* Ca6CuAu2 (Immm), Cu and Au on each other's sites, charge: 0: ML-r2SCAN meta-GGA energy to exchange two nearby atoms 0.16 eV